crystal, space group, system, method, remark, transition level above valence band (0/-1) [eV]
Ga2O3, "C2/m, No. 12", Fe_Ga, ML-r²SCAN, further charges may be stable, 3.92
B9NZn, "R-3m, No. 166", N_Zn, ML-r2SCAN with HSE06 band edges, further charges may be stable, 0.94